Machine-learning estimates, not calculations

monoclinic HfO2 (space group P21/c), interstitial Li next to interstitial Li by estimated HSE06 hybrid DFT (remark: shallow levels aren't counted) => trap level E_t − E_v (+2/0) 4.99 eV
wurtzite aluminum nitride, Re(Al)-Sn(Al) complex by ML-predicted HSE06 hybrid DFT (remark: shallow levels aren't counted) => trap level E_t − E_v (-1/-2) 5.1 eV
Si2N2O (space group Cmc21), Ti on Si's site next to a vacancy of Si by ML-predicted HSE06 hybrid DFT (remark: shallow levels aren't counted) => trap level E_t − E_v (0/-1) 2.57 eV
diamond cubic Si (space group Fd-3m), vacancy of Si next to interstitial Ni by estimated HSE06 hybrid DFT (remark: shallow levels aren't counted) => trap level E_t − E_v (+1/0) 0.11 eV
HfZrO₄ (HZO) (space group Pc), Be(Hf)-Y(Hf) complex, an ordered alloy by ML-HSE06 hybrid DFT (remark: shallow levels aren't counted) => trap level E_t − E_v (-1/-3) 1.8 eV
alpha-quartz SiO2 (space group P3221), interstitial Cu next to interstitial O by ML-HSE06 hybrid DFT (remark: shallow levels aren't counted) => trap level E_t − E_v (+2/+1) 0.74 eV
alpha-alumina, As(O)-Ga(Al) complex by estimated HSE06 hybrid DFT (remark: shallow levels aren't counted) => trap level E_t − E_v (-1/-3) 7.7 eV
4H-silicon carbide, Ga(Si)-W(Si) complex by estimated HSE06 hybrid DFT (remark: shallow levels aren't counted) => trap level E_t − E_v (0/-1) 2.44 eV